# Approximate values from a learned model for possibly hypothetical materials (not calculations)

- Ge$_{4}$In$_{5}$Ga in P4/mmm: ML-r²SCAN formation energy 0.16 eV/atom